If I recall correctly, In$_{3}$As$_{1.12}$P$_{1.88}$ (F$\bar{4}$3m) has an ML-estimated lattice part of the thermal conductivity of 31 W/mK. In ScFe3RuF15 the ML-estimated phononic thermal conductivity is 5.1 W m⁻¹ K⁻¹ at room temperature.